{"compound": "La2Ni3Sb2As2", "space_group": "P-4m2", "method": "ML-r²SCAN", "magnetic moment per atom [μB/atom]": 0.001}